Surrogate-model predictions (not first-principles results).

Calculations on a tetragonal cadmium tin phosphide (110)/cubic barium stannate (100) junction with ML-r2SCAN+rVV10 with HSE06 band edges yield a valence offset (film less substrate) of 2.0 eV.

Calculations on a cubic strontium fluoride (110)/cadmium indium telluride (100) [Fd$\bar{3}$m] junction with ML-r2SCAN+rVV10 with HSE06 band edges yield a valence offset (film less substrate) of -4.2 eV.

Calculations on P2/c ScNbO4(11-1) on P63/mmc Na3As(0001) with ML-r2SCAN+rVV10 with HSE06 band edges yield a valence offset (film less substrate) of -4.1 eV.

Calculations on an orthorhombic strontium hafnate (010)/tetragonal Cu$_{2}$CdSiTe$_{4}$(001) junction with ML-r2SCAN+rVV10 with HSE06 band edges yield a valence offset (film less substrate) of -2.2 eV.

With ML-r2SCAN+rVV10 with HSE06 band edges, we obtain for a cubic barium fluoride (110)/orthorhombic AlGaN$_{2}$(010) [wurtzite (10-10)] junction, fit 2 a valence offset (film less substrate) of -3.8 eV.

With ML-r2SCAN+rVV10 with HSE06 band edges, we obtain for a rhombohedral bismuth triiodide (0001)/cubic scandium nitride (100) junction, fit 2 a valence offset (film less substrate) of -2.3 eV.

With ML-r2SCAN+rVV10 with HSE06 band edges, we obtain for a cubic zinc sulfide (110)/tetragonal Cu$_{2}$ZnSiTe$_{4}$(110) junction a valence offset (film less substrate) of -1.5 eV.

Calculations on a tetragonal AlInAs$_{2}$(100) [zincblende (110)]/cubic SiGe(110) junction with ML-r2SCAN+rVV10 with HSE06 band edges yield a valence offset (film less substrate) of -0.6 eV.

With ML-r2SCAN+rVV10 with HSE06 band edges, we obtain for a cubic cadmium sulfide (111)B/cubic Cu$_{3}$VS$_{4}$(110) junction a valence offset (film less substrate) of -0.7 eV.

With ML-r2SCAN+rVV10 with HSE06 band edges, we obtain for an orthorhombic palladium diselenide (001)/cubic bismuth stannate (110) junction a valence offset (film less substrate) of 1.9 eV.

Calculations on R-3m B6P(10-11) on Fm-3m RbI(110) with ML-r2SCAN+rVV10 with HSE06 band edges yield a valence offset (film less substrate) of 1.2 eV.

Calculations on Fm-3m NaF(100) on Pna21 LiB3O5(100) with ML-r2SCAN+rVV10 with HSE06 band edges yield a valence offset (film less substrate) of -0.5 eV.

With ML-r2SCAN+rVV10 with HSE06 band edges, we obtain for P63/mmc InGaO3(11-20) on I4/mmm CaO2(001) a valence offset (film less substrate) of -0.4 eV.

With ML-r2SCAN+rVV10 with HSE06 band edges, we obtain for an orthorhombic Cs$_{2}$Se$_{3}$(010)/tetragonal AlGaAs$_{2}$(100) [zincblende (110)] junction, fit 2 a valence offset (film less substrate) of 0.0 eV.

Calculations on Pbam Ca2SnO4(010) on Fm-3m Li2O(111) with ML-r2SCAN+rVV10 with HSE06 band edges yield a valence offset (film less substrate) of -0.7 eV.

With ML-r2SCAN+rVV10 with HSE06 band edges, we obtain for Pm-3m KZnF3(110) on Fd-3m Ge(110) a valence offset (film less substrate) of -4.7 eV.

Calculations on R-3c Al2O3(0001) on Fd-3m La2Zr2O7(110) with ML-r2SCAN+rVV10 with HSE06 band edges yield a valence offset (film less substrate) of -0.3 eV.

Calculations on P-3m1 CaCd2P2(0001) on I4/mmm Bi2O2Se(112) with ML-r2SCAN+rVV10 with HSE06 band edges yield a valence offset (film less substrate) of 1.0 eV.

With ML-r2SCAN+rVV10 with HSE06 band edges, we obtain for Ia-3 Gd2O3(110) on Pnma LaYO3(100) (remark: 4f levels left out) a valence offset (film less substrate) of 0.1 eV.

Calculations on Fm-3m Na2Se(111) on Fddd Sc2Se3(001) with ML-r2SCAN+rVV10 with HSE06 band edges yield a valence offset (film less substrate) of -0.8 eV.

Calculations on a cubic strontium selenide (100)/palmierite-type barium orthovanadate (01$\bar{1}$2) junction with ML-r2SCAN+rVV10 with HSE06 band edges yield a valence offset (film less substrate) of 2.9 eV.

With ML-r2SCAN+rVV10 with HSE06 band edges, we obtain for a ferroelectric orthorhombic zirconia(100)/fluorite calcium fluoride (110) junction a valence offset (film less substrate) of 2.3 eV.

With ML-r2SCAN+rVV10 with HSE06 band edges, we obtain for a cubic cesium hexachloroplatinate (111)/tetragonal hafnium oxide (001) junction a valence offset (film less substrate) of 0.8 eV.

With ML-r2SCAN+rVV10 with HSE06 band edges, we obtain for a cubic sodium fluoride (100)/chalcopyrite magnesium germanium arsenide (100) junction a valence offset (film less substrate) of -5.0 eV.